Learned estimates of DFT results:

With ML-r2SCAN+rVV10 with HSE06 band edges, we obtain for Pca21 HfO2(100) on P21/c ZnAs2(100) a ΔE_v (HfO2 relative to ZnAs2) of -4.19 eV.